Estimated by a model fitted to DFT

ML-estimated r2SCAN+rVV10 predicts that Pnma Bi2S3(100) on Pm-3m KZnF3(110) has a work per unit area to separate the interface into two free surfaces of 0.48 J/m^2.